Learned estimates of DFT results for materials that may not exist (not first-principles results):

Crystal & Symmetry & System & Method & Remark & Result \\
\hline
orthorhombic NiAlSe2 & Ibam & point defect Al(i) & ML-HSE06 & further charges may be stable & (0/+) level relative to the valence band maximum 1.3 eV \\
glassy Te40Sn35Se25 & - & - & ML-r2SCAN+rVV10 & a learned potential made the glass & mass density 5.7 g/cm³ \\
Cr3Au on amorphous HfSiO4 & - & - & ML-r²SCAN & a learned potential made the glass; this method failed a lab check & effective work function (EWF) 4.4 eV \\
cubic CuI(110)/orthorhombic MgB7(001) interface & - & - & ML-r2SCAN+rVV10 & this method failed a lab check & W_sep 1.2 J/m^2 \\
glassy As78Al13Ge9 & - & - & an ML model of a learned potential & - & mass density 4.4 g/cm³ \\
glassy Al0.76Si0.17Ge0.07O1.06N0.37 & - & - & ML-r2SCAN+rVV10 & a learned potential made the glass & elastic modulus 166 GPa \\
cubic zinc monosulfide & F-43m & point defect S(i) & ML-r2SCAN with HSE06 band edges & further charges may be stable & (0/+) level relative to the valence band maximum 0.7 eV \\
orthorhombic PbTi2S6 & Pbcn & - & ML-r2SCANh & - & static k value 56 \\
orthorhombic InAl2N3 & Pmn2_1 & - & ML-r²SCAN & - & bulk modulus B0 186 GPa \\
TiNi3 on diamond(110) & - & - & ML-r2SCAN with HSE06 band edges & this method failed a lab check & Schottky barrier Φn 4.4 eV \\
trigonal SrCaAl4Ga2O11 & P3 & - & ML-r²SCAN & - & shear modulus 49 GPa \\
tetragonal Ra8Pu8O23 & I4/mmm & - & ML-r2SCAN+U & - & plasma frequency 0.3 eV \\
orthorhombic NbTaBe & Pnma & diffusion of interstitial beryllium, path: the easiest & ML-r2SCAN on a learned potential's paths & - & diffusion energy barrier 0.7 eV \\
In3Zr gate electrode on a-HfO2 & - & - & ML-r²SCAN & a learned potential made the glass & unrelaxed interfacial separation energy per unit area 0.9 J/m^2 \\
cubic TiN(100) contact to skutterudite IrSb3(110) & - & - & ML-r2SCAN+rVV10 with HSE06 band edges & this method failed a lab check & Schottky barrier Φn 0.9 eV \\
orthorhombic LiAcTh2N4(131) & Cmcm & - & ML-r²SCAN & - & VBM depth below vacuum 3.0 eV \\
Tl(0001)–CaWO4(112) interface & - & - & ML-r2SCAN+rVV10 with HSE06 band edges & - & Schottky barrier Φn 0.9 eV \\
monoclinic Sc3In4Cu2 & C2/m & - & ML-r²SCAN & - & plasma frequency 3.5 eV \\
SrBi2NiSe5 & Pnma & - & ML-r2SCAN+rVV10 & - & average linear thermal expansivity at T = 300 K 15 ppm/°C \\
orthorhombic Zn2CdAs8P4 & P2_12_12_1 & point defect C(As) & ML-HSE06 & further charges may be stable & (-/0) level relative to the valence band maximum 0.1 eV \\
amorphous Al54Lu46 oxynitride with 42% N & - & - & ML-r²SCAN & a learned potential made the glass & static k value 13 \\
tetragonal Eu3V2O7(103) & I4/mmm & - & ML-r²SCAN & - & E_vac − EF 3.0 eV \\
trigonal Sr2Fe2As4O11 & P-3m1 & - & ML-r2SCAN+U & without LO-TO splitting & maximum zone-center phonon frequency (no LO-TO splitting) 878 cm-1 \\
orthorhombic In2Pd5Sn(041) & Pbam & - & ML-r²SCAN & - & E_vac − EF 4.7 eV \\